Estimates, from a fitted model

The tabulated ML-estimated direct energy gap of Sr2Mg6Mo2BrN9 is 3.99 electronvolts.

The tabulated ML-estimated direct energy gap of SrTmCuSe2.9S0.1 is 2.21 electronvolts.

The tabulated ML-estimated direct energy gap of KSbTe3 is 1.80 electronvolts.

The tabulated ML-estimated direct energy gap of Al0.4Ga0.6As is 1.82 electronvolts.